glassy germanium-antimony-selenium (13 at.% Ge, 33 at.% Sb and 54 at.% Se) by ML-r²SCAN+rVV10 (remark: a learned potential made the glass) => Young's modulus 20.5 GPa
GaSb/In0.3125Al0.6875Sb on InP(110) by ML-HSE06 with spin–orbit coupling (remark: this method failed a lab check) => hole barrier from the first layer into the second 0.18 eV